# Approximate values from a learned model (not calculations)

Calculations on a Ru(0001)/Ti-terminated orthorhombic perovskite-type CaTiO3(010) stack with ML-r2SCAN+rVV10 with HSE06 band edges yield an n-SBH of 0.6 eV.

Calculations on a Pb(001)/In2O3(11−20) (corundum type) stack with ML-r2SCAN+rVV10 with HSE06 band edges yield an n-SBH of -0.6 eV.

Calculations on a Re(0001)/calcite-type CaCO3(10−14) stack with ML-r2SCAN+rVV10 with HSE06 band edges yield an n-SBH of 3.4 eV.

Calculations on a W(110)/shcherbinaite-type V2O5(001) stack with ML-r2SCAN+rVV10 with HSE06 band edges yield an n-SBH of 0.4 eV.

Calculations on a Sb(0001)/rock salt-type LiF(110) stack with ML-r2SCAN+rVV10 with HSE06 band edges yield an n-SBH of 6.4 eV.

With ML-r2SCAN+rVV10 with HSE06 band edges, we obtain for a Cr(110)/antifluorite-type Li2O(111) stack an n-SBH of 5.0 eV.

Calculations on a Pd(111)/orthorhombic perovskite-type CaTiO3(100) stack with ML-r2SCAN+rVV10 with HSE06 band edges yield an n-SBH of 0.6 eV.

Calculations on a Ti(0001)/Ca-terminated orthorhombic perovskite-type CaSnO3(010) stack with ML-r2SCAN+rVV10 with HSE06 band edges yield an n-SBH of 0.0 eV.